Learned estimates of DFT results for materials that may not exist

Calculations on monoclinic Sr4Te3O9F8 [P2_1/m, monoclinic] (at 300 K) with ML-r2SCAN meta-GGA yield a thermal diffusivity of the lattice of 0.52 mm²/s.
With ML-r2SCAN meta-GGA, we obtain for orthorhombic Ca4MgSi2N6 [Fddd, orthorhombic] a first-moment Debye temperature of 774 K.
With ML-r2SCAN meta-GGA, we obtain for hexagonal BaMg(BO3)F [P-6, hexagonal] a longitudinal piezoelectric g constant maximised over direction of 37 mV m/N.
With ML-r2SCAN meta-GGA, we obtain for tetragonal intermetallic TbCoIn5 [P4/mmm, tetragonal] a resistivity × MFP, worst axis of 28.8 ×10⁻¹⁶ Ω m².